Compound, Symmetry, Case, Functional, Remark, Result
Ba2Cu2Al, "R-3m, no. 166", -, ML-r2SCAN+rVV10, -, modulus of rigidity 9.3 GPa
amorphous SiO2/HfO2 with an oxide layer of 75% Ho and 25% In, -, -, ML-r2SCAN, a learned potential made the glass; this method failed a lab check; the HfO2 is largely crystalline, shift in threshold voltage -0.281 V
amorphous Mg60Al20Si15Ti5 oxide, -, -, an ML model of a learned potential, -, mass density 2.89 g/cm³
MgCdZn2Te4, I-42m, -, ML-DD-r2SCANH with spin-orbit coupling, -, predicted band gap E_g 2.37 eV
Cu15Al4Ge, "P4/mmm, no. 123", -, ML-r2SCAN, -, predicted band gap E_g 0.00 eV
monolayer WSSe (Se side down) contacted by Al(111), -, -, ML-r2SCAN+rVV10, -, ideal work of separation (unrelaxed) 0.38 J m⁻²
Co3Re4Si4Ge12Rh, R3m, -, ML-r2SCAN, -, modulus of rigidity 92 GPa
crystalline Ru3Pd–a-Al2O3 interface, -, -, ML-r2SCAN, a learned potential made the glass; this method failed a lab check, WF_eff 4.96 eV
lanthanum scandate, "Pnma, no. 62", "sodium interstitial defect (Na_i), at the chemical potential limit most favorable to the defect", ML-r2SCAN with HSE06 band edges, further charges may be stable, formation energy (E_F = E_g/2) 2.03 eV
YSn3/α-Ga2O3(0001), -, -, ML-r2SCAN with HSE06 band edges, this method failed a lab check, Schottky barrier to the conduction band 0.56 eV
germanium, "P63/mmc, no. 194", substitutional boron (B_Ge), ML-DD-RSH-CAM, further charges may be stable, acceptor level (1-/0) above E_v 0.01 eV
"glassy Te–Pb–O (22.5 at.% Te, 16.3 at.% Pb and 61.2 at.% O)", -, -, ML-r2SCAN+rVV10, a learned potential made the glass, elastic modulus (E) 31.2 GPa
Na2GdBe2Ni7Al12O36, "Pm, no. 6", -, ML-r2SCAN, -, heat of formation -2.42 eV per atom
In4SbP3, "P-4m2, no. 115", -, ML-r2SCAN+rVV10, -, bulk modulus B_0 62 GPa
monolayer ZrNCl contacted by AuIn2(111), -, -, ML-r2SCAN+rVV10, -, ideal work of separation (unrelaxed) 0.29 J m⁻²
Rb3EuSb2O6, P-3m1, O vacancy, ML-DD-RSH-CAM, further charges may be stable, acceptor level (1-/0) above E_v 4.04 eV
Sr3SeO2, P-3m1, -, ML-r2SCAN+rVV10, -, modulus of rigidity 44.1 GPa
Zn5Fe6Ni45Ag4, "Cmcm, no. 63", "neutral nickel vacancy defect (v_Ni), μ_Ni at the Ni-rich limit", ML-r2SCAN, -, defect formation energy 0.94 eV
KAg3HfS4, "P-43m, no. 215", -, ML-r2SCAN and r2SCAN+rVV10, -, static dielectric constant κ 6.36
"Al0.4375Ga0.5625As0.4375Sb0.5625/Zn0.25Cd0.4375Mg0.3125Se heterojunction, strained to InP (001)", -, -, ML-HSE06 + SOC, this method failed a lab check, ΔE_v (Al0.4375Ga0.5625As0.4375Sb0.5625 relative to Zn0.25Cd0.4375Mg0.3125Se) 1.44 eV
Ca9Zr3Ti8Cu12, "Cm, no. 8", -, ML-r2SCAN, -, Drude plasma frequency 1.62 eV
KYSc2Tl2Se6, "P-1, no. 2", -, ML-r2SCAN+rVV10, -, predicted band gap E_g 1.43 eV
Ba5Co2GeSb2O15, "P-1, no. 2", -, ML-HSE06, -, predicted band gap E_g 2.93 eV
Ni2Pd6B, Pmmm, -, ML-r2SCAN, -, ρ(300 K) 13.3 micro-ohm cm
SrLaGa4Ge2(01-18) surface, "R-3m, no. 166", -, ML-r2SCAN, -, E_surf 0.64 J m⁻²
monolayer WS2–a-Nd2O3 interface, -, -, ML-r2SCAN with hybrid band edges, a learned potential made the glass; this method failed a lab check; 4f levels left out, ΔE_c (Nd2O3 relative to WS2) 3.10 eV
BaAu6Sb4(10-10) surface, "P-6, no. 174", -, ML-r2SCAN, -, electron work function 4.23 eV
YIn3 on 3C-SiC(110), -, -, ML-r2SCAN with HSE06 band edges, this method failed a lab check, Schottky barrier to the conduction band 0.70 eV
Bi7Ta3O18, "P1, no. 1", tungsten replacing tantalum (W_Ta), ML-DD-RSH-CAM, further charges may be stable, donor level (0/1+) above E_v 3.07 eV
α-CaF2(110)/cubic HfO2(110) heterojunction, -, -, ML-r2SCAN+rVV10 with HSE06 band edges, -, ΔE_v (CaF2 relative to HfO2) -3.27 eV
monolayer GaS on HfN(100), -, -, ML-r2SCAN+rVV10 with HSE06 band edges, this method failed a lab check, Schottky barrier to the conduction band 0.57 eV
LaAg7SeF12(001) surface, "I422, no. 97", -, ML-r2SCAN, -, E_surf 0.32 J m⁻²